Surrogate-model predictions

Q: What does ML-estimated HSE06 hybrid DFT give for the C_i–Ni_i complex in 4H-SiC?
A: The binding energy (positive if they attract) (C_i(-1) + Ni_i(0) → C_i–Ni_i(-1)) is 1.59 eV.

Q: What does surrogate HSE06 hybrid DFT give for the Na_Sr–Ni_i complex in tetragonal SrTiO3?
A: The binding energy (positive if they attract) (Na_Sr(-1) + Ni_i(+1) → Na_Sr–Ni_i(0)) is 0.31 eV.

Task: estimate the ML-estimated r2SCAN meta-GGA result for migration of the platinum interstitial in Si (q=+2).
Answer: migration barrier 0.71 eV

Q: What does estimated HSE06 hybrid DFT give for the Ti_Ga–Ti_Ga complex in GaN (remark: shallow levels aren't counted)?
A: The transition level above valence band (+1/0) is 2.75 eV.

Q: What does surrogate HSE06 hybrid DFT give for C on O's site next to interstitial Cl in alpha-Al2O3 (space group R-3c) (remark: shallow levels aren't counted)?
A: The transition level above valence band (+2/+1) is 2.66 eV.

Q: What does ML-estimated HSE06 hybrid DFT give for the Ba_Hf–H_i complex in ferroelectric orthorhombic HfO2?
A: The binding energy (positive if they attract) (Ba_Hf(+1) + H_i(+1) → Ba_Hf–H_i(+2)) is 0.24 eV.

Q: What does surrogate HSE06 hybrid DFT give for the Mo_Ge–Li_i complex in hexagonal GeO2?
A: The binding energy (positive if they attract) (Mo_Ge(0) + Li_i(+1) → Mo_Ge–Li_i(+1)) is 0.26 eV.

Task: estimate the estimated HSE06 hybrid DFT result for migration of the tungsten interstitial in GaP (q=0).
Answer: migration barrier 1.21 eV

Task: estimate the ML-predicted r2SCAN meta-GGA result for migration of the hafnium interstitial in tetragonal ZrSiO4 (space group I41/amd) (zircon-type, q=+2).
Answer: migration barrier 0.52 eV

Task: estimate the ML-HSE06 hybrid DFT result for the C_i–H_i complex in AlN (remark: shallow levels aren't counted).
Answer: transition level above valence band (0/-1) 3.31 eV

Q: What does ML-estimated HSE06 hybrid DFT give for the Cl_S–Ga_W complex in 2H-WS2?
A: The binding energy (positive if they attract) (Fermi level at the valence band's top) is 0.99 eV.

Q: What does estimated HSE06 hybrid DFT give for the Sr_Zr–Va_O complex in monoclinic ordered Hf0.5Zr0.5O2 (space group Pc) (an ordered alloy)?
A: The binding energy (positive if they attract) (Sr_Zr(-2) + v_O(+1) → Sr_Zr–v_O(-1)) is 1.27 eV.

Q: What does ML-HSE06 hybrid DFT give for the Be_Ga–Nb_Ga complex in beta-Ga2O3 (space group C2/m)?
A: The binding energy (positive if they attract) (Be_Ga(-1) + Nb_Ga(+1) → Be_Ga–Nb_Ga(0)) is 0.61 eV.

Task: estimate the ML-HSE06 hybrid DFT result for the Al_Ga–Cd_Zn complex in monoclinic InGaZnO4 (space group P2/m) (an ordered alloy) (remark: shallow levels aren't counted).
Answer: transition level above valence band (+1/0) 0.21 eV

Q: What does ML-estimated HSE06 hybrid DFT give for the Zr_Ge–Na_i complex in zinc blende Si0.5Ge0.5 (an ordered alloy)?
A: The binding energy (positive if they attract) (Zr_Ge(0) + Na_i(+1) → Zr_Ge–Na_i(+1)) is 0.21 eV.

Task: estimate the surrogate HSE06 hybrid DFT result for F on O's site next to Hf on Sn's site in rutile SnO2 (space group P42/mnm).
Answer: binding energy (positive if they attract) (Fermi level at the conduction band's bottom) 0.15 eV

Q: What does estimated HSE06 hybrid DFT give for the Mg_Zn–Ni_i complex in ZnO?
A: The binding energy (positive if they attract) (Mg_Zn(0) + Ni_i(+2) → Mg_Zn–Ni_i(+2)) is -0.02 eV.

Q: What does ML-HSE06 hybrid DFT give for the Na_Sn–Sr_Sn complex in romarchite (SnO)?
A: The binding energy (positive if they attract) (Na_Sn(-1) + Sr_Sn(0) + h⁺ → Na_Sn–Sr_Sn(0)) is 0.16 eV.

Q: What does estimated r2SCAN meta-GGA give for migration of the iron interstitial in GaAs (q=0)?
A: The migration barrier is 0.49 eV.

Task: estimate the surrogate HSE06 hybrid DFT result for the W_Zn–Cu_i complex in ZnSe.
Answer: binding energy (positive if they attract) (W_Zn(-1) + Cu_i(+1) → W_Zn–Cu_i(0)) 0.81 eV

Task: estimate the ML-predicted r2SCAN meta-GGA result for Sn migration by the vacancy mechanism in TaN (space group P-6m2) (WC-type, on N's site, paired with a vacancy of N).
Answer: migration barrier 5.4 eV

Task: estimate the estimated HSE06 hybrid DFT result for the Va_In–O_i complex in c-In2O3.
Answer: binding energy (positive if they attract) (Fermi level at the host's own trapped hole's level) 0.85 eV

Task: estimate the ML-HSE06 hybrid DFT result for the Al_Y–Ba_Y complex in cubic Y2O3.
Answer: binding energy (positive if they attract) (between neutral defects) 0.99 eV

Q: What does ML-estimated r2SCAN meta-GGA give for I migration by the vacancy mechanism in Ge (space group Fd-3m) (diamond-cubic, on Ge's site, paired with a vacancy of Ge, charge +1)?
A: The migration barrier is 1.34 eV.

Q: What does ML-HSE06 hybrid DFT give for the Co_i–K_i complex in InP?
A: The binding energy (positive if they attract) (between neutral defects) is -0.18 eV.

Q: What does surrogate HSE06 hybrid DFT give for the Li_Mo–Zn_Mo complex in 2H-MoS2 (space group P63/mmc) (remark: shallow levels aren't counted)?
A: The transition level below conduction band (-1/-2) is 0.69 eV.

Task: estimate the ML-estimated HSE06 hybrid DFT result for Hf on Zn's site next to interstitial Zn in ZnTe (space group F-43m).
Answer: binding energy (positive if they attract) (Hf_Zn(+2) + Zn_i(+2) → Hf_Zn–Zn_i(+4)) -1.22 eV

Task: estimate the ML-predicted HSE06 hybrid DFT result for the Be_Si–P_O complex in alpha-quartz SiO2 (space group P3221).
Answer: binding energy (positive if they attract) (Be_Si(0) + P_O(+3) → Be_Si–P_O(+3)) 7.79 eV

Q: What does estimated r2SCAN meta-GGA give for the tungsten–vacancy pair moving on the beryllium sublattice in hexagonal BeO (space group P63mc) (wurtzite, q=-2)?
A: The migration barrier is 2.61 eV.

Task: estimate the estimated HSE06 hybrid DFT result for the B_Zr–Be_i complex in m-ZrO2.
Answer: binding energy (positive if they attract) (between neutral defects) 5.06 eV

Q: What does ML-HSE06 hybrid DFT give for Lu on B's site next to Zn on B's site in cubic BAs (remark: shallow levels aren't counted)?
A: The transition level above valence band (+1/-1) is 0.28 eV.

Q: What does ML-HSE06 hybrid DFT give for the Cu_i–Li_i complex in orthorhombic Si2N2O (space group Cmc21) (remark: shallow levels aren't counted)?
A: The transition level above valence band (+3/+2) is 0.1 eV.